Properties predicted by machine learning for materials that may not exist:

| Formula | Symmetry | Case | Method | Result |
|---|---|---|---|---|
| Ni3CdSi4 | Pm | (10-3) surface | ML-RPBE | adsorption energy of atomic hydrogen at the GGA-RPBE level -0.5 eV |
| Cu15AuGa4 | P4/mmm, tetragonal | (115) face | an ML model of the study of adsorption in HSE06 (starting from r2SCAN+rVV10's structures) | adsorption energy E_ads of CO calculated with the HSE06 hybrid functional -0.7 eV |
| EuPaS4 | R-3m, rhombohedral | (10-14) face | ML-r²SCAN | DFT-r2SCAN H2O adsorption energy -0.7 eV |
| Mg2VN2 | P-3m1, trigonal | (21-30) face | ML-RPBE | RPBE-calculated adsorption energy E_ads for OH -1.7 eV |
| Ta2N3 | Pnma, orthorhombic | (103) face | ML-r²SCAN | Ead of O using r²SCAN -1.0 eV |
| Ca14Ga3Si2N15 | P21/c | (100) surface | an ML model of the study of adsorption in HSE06 (starting from r2SCAN+rVV10's structures) | HSE06 adsorption energy of S -2.0 eV |
| Zr4AuN3 | P4/mmm, tetragonal | (104) face | ML-BEEF-vdW, on RPBE's structures | C adsorption energy (BEEF-vdW) 1.8 eV |
| Ni2PdTe6 | P-31m, trigonal | (0001) face | ML-BEEF-vdW, on RPBE's structures | H adsorption energy (BEEF-vdW) 0.5 eV |
| TiCs2Mn2As4 | C2/m, monoclinic | (10-1) face | ML-RPBE | adsorption energy of atomic nitrogen at the GGA-RPBE level 0.7 eV |
| ScPtAs | F-43m, cubic | (111) face | ML-RPBE | adsorption energy of atomic carbon at the GGA-RPBE level 3.1 eV |
| La31Co2Sb7 | C2/m, monoclinic | (31-1) face | ML-RPBE | RPBE-calculated adsorption energy E_ads for OH -2.2 eV |
| NiPt2Zn | P4/mmm, tetragonal | (111) face | ML-r²SCAN | Ead of H using r²SCAN -0.6 eV |
| Rh5AgSn2 | I41/amd, tetragonal | (100) face | an ML model of the study of adsorption in HSE06+D4 (starting from r2SCAN+rVV10's structures) | ΔE_S* (HSE06+D4) -2.2 eV |
| Rh2Au2C | R-3m, rhombohedral | (0001) face | ML-RPBE | RPBE-calculated adsorption energy E_ads for CO -0.4 eV |
| LiOsO3 | R3c, rhombohedral | (01-12) face | ML-RPBE | RPBE-calculated adsorption energy E_ads for CO -1.4 eV |
| Pd3Ge2 | Cmcm, orthorhombic | (110) face | an ML model of the study of adsorption in HSE06 (starting from r2SCAN's structures) | HSE06 adsorption energy of H -0.1 eV |